# Approximate values from a learned model for real and hypothetical materials (not calculations)

At the ML-r2SCAN meta-GGA level, CoInZn12Sc5 in P4/mmm shows a C44 of 63.1 GPa.